compound, symmetry, method, predicted direct gap E_g^dir [eV]
Ga5As3Se2S, #25, ML-HSE, 1.64